Predictions of a model fitted to DFT for real and hypothetical materials (not calculations)

crystal  symmetry  method  result
O$_{4}$H$_{14}$CdI$_{4}$N$_{2}$  P2$_{1}$/c, monoclinic  ML-r2SCAN+rVV10 shifted to the HSE06 gap  energy at which direct absorption first reaches 1 per micrometre 3.48 eV
Cs2CuPdCl6  I4/mmm  ML-r2SCAN+rVV10  slope of E$_{g}$ versus pressure -152 meV/GPa
BaRaCaSe3  P-1  ML-r2SCAN+rVV10 shifted to the HSE06 gap  photovoltaic efficiency limit of a 0.5 μm film from direct optical transitions 2.5 %
Pd$_{6}$In$_{2}$P  P-62m, hexagonal  ML-r²SCAN  Poisson's coefficient ν 0.383